Machine-learning estimates, not calculations

| compound | system | theory | association energy ((Ge_{C}–vanadium_{i})^-1 formed from Ge_{C}^0 + vanadium_{i}^-1, > 0 is attractive) [eV] |
|---|---|---|---|
| 4H-SiC | pair made of interstitial vanadium and a Ge substitutional on C | ML-hybrid DFT (HSE06) | 0.26 |